Estimates for ideal, clean interfaces

BaI2(100) deposited on LiRhO2(0001) by ML-estimated r2SCAN+rVV10 -> work per unit area to separate the interface into two free surfaces 0.3 J/m^2
Imm2 Cu2SnTe3(010) on I4/mcm Mo5Si3(101) by ML-estimated r2SCAN+rVV10 -> work per unit area to separate the interface into two free surfaces 2.1 J/m^2
Pd16S7(110) deposited on Mo2N(101) by ML-estimated r2SCAN+rVV10 -> work per unit area to separate the interface into two free surfaces 4.5 J/m^2
Ibam Na3AgO2(011) on I41/a CaMoO4(101) by ML-estimated r2SCAN+rVV10 -> work per unit area to separate the interface into two free surfaces 0.9 J/m^2
VNi3(001) deposited on tetragonal BaTiO3(100) by ML-estimated r2SCAN+rVV10 (remark: this method failed a lab check: work of separation) -> work per unit area to separate the interface into two free surfaces 2.7 J/m^2
R-3c Ni3C(11-23) on Fm-3m HfN(100) by ML-estimated r2SCAN+rVV10 -> work per unit area to separate the interface into two free surfaces 3.2 J/m^2
LaRu2(111) deposited on Nb2AlC(0001) by ML-estimated r2SCAN+rVV10 -> work per unit area to separate the interface into two free surfaces 3.3 J/m^2
Al(100) deposited on ZnP2(001) by ML-estimated r2SCAN+rVV10 (remark: this method failed a lab check: work of separation) -> work per unit area to separate the interface into two free surfaces 1 J/m^2
Rh(111)/VSi2(0001) stack by ML-estimated r2SCAN+rVV10 (remark: this method has passed no lab check, and failed one on pairs that react) -> reversible work per unit area to separate the interface into two free surfaces 4.8 J/m^2
SiTe2(0001) deposited on tetragonal MoO2(101) by ML-estimated r2SCAN+rVV10 -> work per unit area to separate the interface into two free surfaces 0.8 J/m^2
La2TiO5(100) deposited on BiOCl(001) by ML-estimated r2SCAN+rVV10 -> work per unit area to separate the interface into two free surfaces 0.8 J/m^2
TiAl(110) deposited on SrF2(110) by ML-estimated r2SCAN+rVV10 (remark: this method failed a lab check: work of separation) -> work per unit area to separate the interface into two free surfaces 0.7 J/m^2
Pm-3m ZrRh3(110) on Cmcm YGe(001) by ML-estimated r2SCAN+rVV10 -> work per unit area to separate the interface into two free surfaces 3.9 J/m^2
MgCl2(0001) deposited on MgO2H2(0001) by ML-estimated r2SCAN+rVV10 -> work per unit area to separate the interface into two free surfaces 0.2 J/m^2
InP(110) deposited on AgInS2(101) by ML-estimated r2SCAN+rVV10 -> work per unit area to separate the interface into two free surfaces 0.8 J/m^2
PtCoO2(0001) deposited on Rb2S3(110) by ML-estimated r2SCAN+rVV10 (remark: this method failed a lab check: work of separation) -> work per unit area to separate the interface into two free surfaces 1.9 J/m^2